Estimated by a model fitted to DFT

the β-Co(100)/antiperovskite Ti3AlC(100) interface was studied in surrogate r2SCAN+rVV10, where its work of separation W_sep equals 4.1 J/m2. the rhombohedral Ti2O3(01-12)/cubic V3Sn(110) interface was studied in surrogate r2SCAN+rVV10, where its work of separation W_sep equals 3.6 J/m2. the cubic RuSi(100)/tetragonal Ba2ZrO4(001) interface was studied in surrogate r2SCAN+rVV10, where its work of separation W_sep equals 1.2 J/m2. Within surrogate r2SCAN+rVV10, P63/mcm Sc5Si3(10-10) on Fm-3m Ca(110) is found to have a work of separation W_sep of 1.5 J/m2. the orthorhombic ScSi(010)/cubic Mg2Sn(111) interface was studied in surrogate r2SCAN+rVV10 (remark: this method failed a lab check: work of separation), where its work of separation W_sep equals 1.4 J/m2. the TaN(11-20) [P-6m2]/cubic Fe(100) interface was studied in surrogate r2SCAN+rVV10, where its work of separation W_sep equals 4.3 J/m2. the rhombohedral Bi2GeTe4(0001)/cubic Si(110) interface was studied in surrogate r2SCAN+rVV10, where its work of separation W_sep equals 0.7 J/m2. the cubic YPt3(100)/orthorhombic PdP2O6(010) interface was studied in surrogate r2SCAN+rVV10 (remark: this method failed a lab check: work of separation), where its work of separation W_sep equals 1.4 J/m2. the TiSi2(001) [Fddd]/D019 Ti3Al(10-10) interface was studied in surrogate r2SCAN+rVV10, where its work of separation W_sep equals 4.1 J/m2. Within surrogate r2SCAN+rVV10, I41md TaP(001) on Pmc21 AlGaN2(100) [wurtzite (11-20)] (remark: this method failed a lab check: work of separation) is found to have a work of separation W_sep of 3.4 J/m2. Within surrogate r2SCAN+rVV10, the tetragonal Zr2Ni(110)/hexagonal YCu5(11-21) interface is found to have a work of separation W_sep of 3.2 J/m2. Within surrogate r2SCAN+rVV10, Pm-3m FeCo(110) on R-3m NaHoS2(0001) (remark: this method failed a lab check: work of separation) is found to have a work of separation W_sep of 0.5 J/m2. Within surrogate r2SCAN+rVV10, P-6m2 ZrTe(10-11) on Pm-3m HoRh(100) is found to have a work of separation W_sep of 3.2 J/m2. Within surrogate r2SCAN+rVV10, the TaN(10-10) [P-6m2]/tetragonal Mo2N(100) interface is found to have a work of separation W_sep of 3.8 J/m2. the B2 HoHg(110)/4H SiC(10-10) interface was studied in surrogate r2SCAN+rVV10 (remark: this method failed a lab check: work of separation), where its work of separation W_sep equals 3 J/m2. the face-centered cubic Pt(111)/trigonal GeO2(10-10) interface was studied in surrogate r2SCAN+rVV10 (remark: this method failed a lab check: work of separation), where its work of separation W_sep equals 2.6 J/m2.